Task: estimate the ML-r2SCAN+rVV10, quasi-harmonic to first order result for Sc2Zr8O19 (space group No. 115).
Answer: r2SCAN-calculated average linear thermal expansivity at T = 300 K 10.4 ×10⁻⁶ K⁻¹

Q: What does ML-r2SCAN, quasi-harmonic to first order give for GeSiAs2 (space group No. 6)?
A: The r2SCAN-calculated average linear thermal expansivity at T = 300 K is 9.0 ×10⁻⁶ K⁻¹.

Task: estimate the ML-r2SCAN, quasi-harmonic to first order result for Ta4AlC3 MAX phase.
Answer: r2SCAN-calculated average linear thermal expansivity at T = 300 K 5.8 ×10⁻⁶ K⁻¹

Task: estimate the ML-r2SCAN, quasi-harmonic to first order result for Rb2KFeF6 (space group P1).
Answer: r2SCAN-calculated average linear thermal expansivity at T = 300 K 28.6 ×10⁻⁶ K⁻¹

Task: estimate the ML-r2SCAN, quasi-harmonic to first order result for dimanganese boride (space group No. 140).
Answer: r2SCAN-calculated average linear thermal expansivity at T = 300 K 9.4 ×10⁻⁶ K⁻¹

Q: What does ML-r2SCAN, quasi-harmonic to first order give for CeZn2 (space group No. 71)?
A: The r2SCAN-calculated average linear thermal expansivity at T = 300 K is 15.5 ×10⁻⁶ K⁻¹.

Task: estimate the ML-r2SCAN, quasi-harmonic to first order result for Cs6Rb4Na5P5F30 (space group P212121).
Answer: r2SCAN-calculated average linear thermal expansivity at T = 300 K 31.0 ×10⁻⁶ K⁻¹

Task: estimate the ML-r²SCAN result for Ba2MnZn2As2O2 (space group No. 139).
Answer: α_V/3 at 300 K 16.0 ×10⁻⁶ K⁻¹

Task: estimate the ML-r2SCAN, quasi-harmonic to first order result for Ca7Zr8NiO24 (space group No. 1).
Answer: r2SCAN-calculated average linear thermal expansivity at T = 300 K 8.7 ×10⁻⁶ K⁻¹

Task: estimate the ML-r²SCAN result for HfW7 (space group Im-3m).
Answer: α_V/3 at 300 K 4.6 ×10⁻⁶ K⁻¹

Task: estimate the ML-r2SCAN+U result for Ba3NiSb2O9 (space group No. 5).
Answer: α_V/3 at 300 K 11.5 ×10⁻⁶ K⁻¹

Q: What does ML-r²SCAN give for Zn3O2Se (space group No. 143)?
A: The α_V/3 at 300 K is 5.8 ×10⁻⁶ K⁻¹.

Q: What does ML-r2SCAN+rVV10, quasi-harmonic to first order give for KAsTeO6 (space group No. 149)?
A: The r2SCAN-calculated average linear thermal expansivity at T = 300 K is 10.0 ×10⁻⁶ K⁻¹.

Q: What does ML-r²SCAN give for TiNb2Au (space group P4mm)?
A: The α_V/3 at 300 K is 8.5 ×10⁻⁶ K⁻¹.

Task: estimate the ML-r2SCAN, quasi-harmonic to first order result for BaHoZn2Ge2 (space group P63/mmc).
Answer: r2SCAN-calculated average linear thermal expansivity at T = 300 K 13.9 ×10⁻⁶ K⁻¹

Q: What does ML-r2SCAN, quasi-harmonic to first order give for Hf3N2 (space group Amm2)?
A: The r2SCAN-calculated average linear thermal expansivity at T = 300 K is 5.8 ×10⁻⁶ K⁻¹.